Rough figures, taken from calculations and perturbed at random.

Approximate DFT-r2SCAN | lithium diffusing interstitially in zinc-blende InP (1+ charge state) | E$_{m}$ (3D) | 0.84 eV
The approximate DFT-r2SCAN functional places the E$_{a}$ for diffusion for Zn migration by the vacancy mechanism in Ru (P63/mmc, hcp, on Ru's site, paired with a vacancy of Ru) at about 5.2 eV.
In this work, the valence band offset E$_{v}$(In$_{0.4375}$Ga$_{0.5625}$Sb) − E$_{v}$(InAs) for the In$_{x}$Ga$_{1-x}$Sb (x = 0.4375)/InAs interface grown on InAs(110) at the approximate HSE06 + SOC level is 0.70 eV.
Approximate DFT-r2SCAN segregation energy at the most favorable site for Ti solute in Au at 750 K: -0.50 eV.
The approximate DFT-r2SCAN value of the unrelaxed W$_{sep}$ for the Mn$_{3}$Si/amorphous Al$_{2}$O$_{3}$ interface (remark: a learned potential made the glass) is 1.5 J/m^2.
